# Values estimated by a neural network for known or invented materials

| Formula | Symmetry | Case | Functional | Remark | Result |
|---|---|---|---|---|---|
| VRh3 on 4H-SiC(0001) | - | - | ML-r2SCAN with HSE06 band edges | this method failed a lab check | electron barrier height 1.77 eV |
| TmAu(100)/ScPO4(110) | - | - | ML-r2SCAN+rVV10 | this method failed a lab check | work of separation (WoS) 1.74 J/m^2 |
| LiZrTi2Si4Sb4 | Pca21 | - | ML-r2SCAN meta-GGA | - | electron-phonon resistivity at 300 K 30.2 micro-ohm cm |
| ScHfPS2 | #156 | at 300 K | ML-r2SCAN+rVV10 | - | isotope-pure lattice thermal conductivity (LTC) 10.6 W/(m K) |
| Sr3LaMg2Au2 | R3m | - | ML-r2SCAN meta-GGA | - | shear modulus 11.3 GPa |
| Ag3Cu3P2S8 | #1 | point defect Sn_{S} | ML-HSE06 hybrid DFT | further charges may be stable | transition level ε(0/-1) measured from the VBM 1.32 eV |
| amorphous S30Sb54Se16 | - | - | an ML model of a learned potential | - | density ρ 4.95 g/cm3 |
| Ag4CdGe2S7 | #9 | point defect Br_{i} | an ML model of the study of a defect (r2SCAN, against HSE06's band edges) | further charges may be stable | E_form (mid-gap Fermi level, growth conditions favoring the defect) 1.94 eV |